Machine-learning estimates, not calculations

With ML-predicted r2SCAN+rVV10, we obtain for Fm-3m Pt(100) on P63/mmc ScTe(10-13) a separation work of 4.09 J m-2. Calculations on Cmcm ZrSi(001) on R-3 BiI3(0001) with ML-predicted r2SCAN+rVV10 (remark: this method failed a lab check: work of separation) yield a separation work of 0.81 J m-2. Calculations on P63/mmc Ti3Al(0001) on Fm-3m PaAs(100) with ML-predicted r2SCAN+rVV10 yield a separation work of 2.88 J m-2. With ML-predicted r2SCAN+rVV10, we obtain for tetragonal InBi(001)/hexagonal NiSb(0001) a separation work of 2.09 J m-2. Calculations on orthorhombic ZrGe₂(010)/orthorhombic Ge₂ON₂(110) with ML-predicted r2SCAN+rVV10 (remark: this method failed a lab check: work of separation) yield a separation work of 2.77 J m-2. With ML-predicted r2SCAN+rVV10, we obtain for orthorhombic WP₂(010)/rhombohedral Al₂O₃(011̄2) (remark: this method failed a lab check: work of separation) a separation work of 0.66 J m-2. With ML-predicted r2SCAN+rVV10, we obtain for orthorhombic Al₄CO₄(010)/wurtzite-derived Mg₂PN₃(100) a separation work of 0.99 J m-2. With ML-predicted r2SCAN+rVV10, we obtain for Fm-3m NdTe(100) on I-42d AgGaTe2(110) (remark: this method failed a lab check: work of separation) a separation work of 0.8 J m-2. With ML-predicted r2SCAN+rVV10, we obtain for cubic YIr₂(100)/cubic GaP(110) (remark: this method failed a lab check: work of separation) a separation work of 2.41 J m-2. Calculations on Sn(100) on a Ca-terminated CaTiO₃(010) substrate with ML-predicted r2SCAN+rVV10 (remark: this method failed a lab check: a work of adhesion's change between two substrates) yield an ideal work of separation (W_sep) of 0.53 J m-2. With ML-predicted r2SCAN+rVV10, we obtain for Pm-3m VIr3(110) on I4/mmm Na2HgO2(110) (remark: this method failed a lab check: work of separation) a separation work of 2.67 J m-2. With ML-predicted r2SCAN+rVV10, we obtain for trigonal Li₂CeP₂(0001)/cubic PbF₂(111) a separation work of 1 J m-2. Calculations on pyrite-type PdSb₂(111)/tetragonal Sr₄P₂O(101) with ML-predicted r2SCAN+rVV10 (remark: this method failed a lab check: work of separation) yield a separation work of 1.49 J m-2. With ML-predicted r2SCAN+rVV10, we obtain for P63/mmc Er(10-10) on I4/m Ta4N5(100) a separation work of 3.77 J m-2. With ML-predicted r2SCAN+rVV10, we obtain for B2 NdCd(100)/hexagonal Hf(0001) a separation work of 2.71 J m-2. Calculations on P63/mmc Cd(0001) on R-3m RbDyO2(10-14) with ML-predicted r2SCAN+rVV10 (remark: this method failed a lab check: work of separation) yield a separation work of 0.59 J m-2. With ML-predicted r2SCAN+rVV10, we obtain for β-DyH₂(111)/cubic SrCl₂(111) (remark: this method failed a lab check: work of separation) a separation work of 0.31 J m-2. Calculations on rhombohedral Ca₂Pt₃O₈(0001)/cubic ZrO₂(111) with ML-predicted r2SCAN+rVV10 yield a separation work of 0.64 J m-2. Calculations on monoclinic Sr₂Ru₃O₁₀(101̄)/cubic Si(110) with ML-predicted r2SCAN+rVV10 (remark: this method failed a lab check: work of separation) yield a separation work of 3.42 J m-2. Calculations on P63/mmc Cd(10-10) on P4/mbm Nb3B2(100) with ML-predicted r2SCAN+rVV10 yield a separation work of 2.65 J m-2. With ML-predicted r2SCAN+rVV10, we obtain for tetragonal Pt₂Si(101)/cubic ScAl₃(110) a separation work of 3.37 J m-2. Calculations on Fm-3m Ag(100) on Pm-3m Ti3AlN(110) with ML-predicted r2SCAN+rVV10 yield a separation work of 3.11 J m-2. Calculations on hexagonal close-packed Os(0001)/rhombohedral Al₂O₃(0001) with ML-predicted r2SCAN+rVV10 (remark: this method failed a lab check: work of separation) yield a separation work of 2.12 J m-2. With ML-predicted r2SCAN+rVV10, we obtain for tetragonal MoSi₂(101)/rhombohedral Y₂C(0001) a separation work of 3.33 J m-2.